Rough figures, taken from calculations and perturbed at random

| Formula | System | Method | Result |
|---|---|---|---|
| m-HfO2 | V_O-V_O complex | approximate HSE06 | charge-conserving binding energy for v_O(0) + v_O(0) → v_O–v_O(0) -0.24 eV |
| α-Al2O3 | Zn at a site normally held by Al directly beside the Si_Al substitutional defect | approximate HSE06 | neutral-state association energy 7.42 eV |